Crystal	Method	Remark	Formation energy [eV/atom]
Al22.4Nb12.6O65 glass	ML-r2SCAN+rVV10	a learned potential made the glass	-3.05
Te18.51Zr7.47Ta5.84La0.65O67.53 glass	ML-r2SCAN+rVV10	a learned potential made the glass	-2.11
cobalt-niobium-tungsten-boron glass (55 at.% Co, 26 at.% Nb, 13 at.% W and 6 at.% B)	ML-r2SCAN meta-GGA	a learned potential made the glass	0.10
amorphous As12Se66Te22	ML-r2SCAN+rVV10	a learned potential made the glass	0.07
Si21.9Ca10.6Al5.3O62.3 glass	ML-r2SCAN+rVV10	a learned potential made the glass	-3.14
Si0.448C0.385N0.167:H glass (4 at.% H, 2.905 g/cm3)	ML-r2SCAN+rVV10	a learned potential made the glass	-0.13
Si28.3Ca7.5O64.2 glass	ML-r2SCAN+rVV10	a learned potential made the glass	-3.05
Hf27.8Al6.9Si3.4O40.2N21.7 glass	ML-r2SCAN+rVV10	a learned potential made the glass	-2.84
La33.4Zr3.5Lu2.4O60.7 glass	ML-r2SCAN+rVV10	a learned potential made the glass	-3.68
iron-silicon-boron glass (89 at.% Fe, 4 at.% Si and 7 at.% B)	ML-r2SCAN meta-GGA	a learned potential made the glass	0.07
amorphous Si17Te64Sb19	ML-r2SCAN+rVV10	a learned potential made the glass	0.01
arsenic-phosphorus-tellurium glass (48 at.% As, 47 at.% P and 5 at.% Te)	ML-r2SCAN+rVV10	a learned potential made the glass	0.14